Machine-learning estimates, not calculations

Within ML-estimated r2SCAN+rVV10, SnO₂ (100) on top of Cs₂PtC₂ (11-20) is found to have an ideal work of separation of 0.91 J m⁻². Within ML-estimated r2SCAN+rVV10, Ir₃Si (110) on top of K₂Se₃ (010) (remark: this method failed a lab check: work of separation) is found to have an ideal work of separation of 2.63 J m⁻². Within ML-estimated r2SCAN+rVV10, TiAl₃ (001) on top of Cu₃Au (111) is found to have an ideal work of separation of 3.25 J m⁻². Within ML-estimated r2SCAN+rVV10, the Y₂SiO₅ (−111)/Cu (001) interface (remark: this method failed a lab check: a work of adhesion's change between two substrates) is found to have an ideal work of separation of 1.06 J m⁻². Nb₂Se₃ (10-1) on top of MnGa (001) was studied in ML-estimated r2SCAN+rVV10, where its ideal work of separation equals 1.75 J m⁻². Ti₂Se (010) on top of TiTe₂ (0001) was studied in ML-estimated r2SCAN+rVV10, where its ideal work of separation equals 1.3 J m⁻². LiZn (110) on top of Hf (10-10) was studied in ML-estimated r2SCAN+rVV10, where its ideal work of separation equals 2.53 J m⁻². HfSi (210) on top of PtO₂ (010) was studied in ML-estimated r2SCAN+rVV10 (remark: this method failed a lab check: work of separation), where its ideal work of separation equals 3.81 J m⁻². Within ML-estimated r2SCAN+rVV10, Fm-3m Ac(100) on R-3c LaAlO3(01-12) (remark: this method failed a lab check: work of separation) is found to have an ideal work of separation of 1.45 J m⁻². Within ML-estimated r2SCAN+rVV10, rhombohedral Ga₂O₃ (01-12) on top of TlAgTe (100) is found to have an ideal work of separation of 0.6 J m⁻². Within ML-estimated r2SCAN+rVV10, R-3m RbLaO2(0001) on P42/mnm NiF2(110) is found to have an ideal work of separation of 0.32 J m⁻². Within ML-estimated r2SCAN+rVV10, SrHg (111) on top of Ta₃AlC₂ (0001) is found to have an ideal work of separation of 2.54 J m⁻². HoHg (100) on top of PdTe₂ (0001) was studied in ML-estimated r2SCAN+rVV10, where its ideal work of separation equals 2.71 J m⁻². Within ML-estimated r2SCAN+rVV10, SmRh (100) on top of ThGe (100) is found to have an ideal work of separation of 3.26 J m⁻². Mo₂N (001) on top of Pt₂Si (100) was studied in ML-estimated r2SCAN+rVV10, where its ideal work of separation equals 2.89 J m⁻². Pm-3m TmMg(110) on P-31m Ta2N(11-2-1) was studied in ML-estimated r2SCAN+rVV10, where its ideal work of separation equals 3.13 J m⁻². the PbO (001)/Hf (0001) interface was studied in ML-estimated r2SCAN+rVV10 (remark: this method failed a lab check: a work of adhesion's change between two substrates), where its ideal work of separation equals 0.88 J m⁻². Within ML-estimated r2SCAN+rVV10, P63/mmc Tc(10-11) on P4/nmm CaHI(001) (remark: this method failed a lab check: work of separation) is found to have an ideal work of separation of 0.57 J m⁻². bcc W (111) on top of LaMg₃ (111) was studied in ML-estimated r2SCAN+rVV10, where its ideal work of separation equals 3.23 J m⁻². Within ML-estimated r2SCAN+rVV10, Pnma YF3(010) on Fm-3m SrTe(100) is found to have an ideal work of separation of 0.5 J m⁻². WC (10-11) on top of K (110) was studied in ML-estimated r2SCAN+rVV10, where its ideal work of separation equals 0.95 J m⁻². Within ML-estimated r2SCAN+rVV10, P63/mmc Sm(0001) on Fm-3m Rb2PtCl6(111) (remark: this method failed a lab check: work of separation) is found to have an ideal work of separation of 2.03 J m⁻². MnPt (110) on top of MnPd (110) was studied in ML-estimated r2SCAN+rVV10, where its ideal work of separation equals 3.96 J m⁻². AlN (10-10) on top of KI (110) was studied in ML-estimated r2SCAN+rVV10, where its ideal work of separation equals 0.58 J m⁻². TbMg (100) on top of CuMnAs (100) was studied in ML-estimated r2SCAN+rVV10, where its ideal work of separation equals 2.6 J m⁻². Ni(111) on LaPO4(001) (monazite structure) was studied in ML-estimated r2SCAN+rVV10 (remark: this method failed a lab check: a work of adhesion's change between two substrates), where its ideal work of separation equals 0.94 J m⁻². PbTe (111) on top of NaHF₂ (11-20) was studied in ML-estimated r2SCAN+rVV10, where its ideal work of separation equals 0.23 J m⁻². NiGe (001) on top of Hf (10-10) was studied in ML-estimated r2SCAN+rVV10, where its ideal work of separation equals 3.77 J m⁻². Hf₃AlN (001) on top of LaNbO₄ (110) was studied in ML-estimated r2SCAN+rVV10 (remark: this method failed a lab check: work of separation), where its ideal work of separation equals 1.37 J m⁻². P63/mcm Zr5Si3(10-10) on Fm-3m Al(100) was studied in ML-estimated r2SCAN+rVV10, where its ideal work of separation equals 3.5 J m⁻². Within ML-estimated r2SCAN+rVV10, AcH₂ (111) on top of cubic GaN (111)A (remark: this method failed a lab check: work of separation) is found to have an ideal work of separation of 2.23 J m⁻². Within ML-estimated r2SCAN+rVV10, ZrTe (10-10) on top of Zn (0001) is found to have an ideal work of separation of 0.56 J m⁻².